Estimated by a model fitted to DFT

| Compound | Theory | Remark | Work of separation [J/m²] |
|---|---|---|---|
| ZnF₂(110) [P4₂/mnm]/Sr₄P₂O(110) [I4/mmm] interface | surrogate r2SCAN+rVV10 | - | 0.79 |
| P63/mmc Hf(0001) on P42/mnm TaO2(101) | surrogate r2SCAN+rVV10 | - | 3.55 |
| YPd₃(111) [Pm-3m]/Rb₂PtCl₆(100) [Fm-3m] interface | surrogate r2SCAN+rVV10 | this method failed a lab check: work of separation | 0.53 |
| HfO₂(001) [P4₂/nmc]/RbAlF₄(001) [P4/mbm] interface | surrogate r2SCAN+rVV10 | - | 0.17 |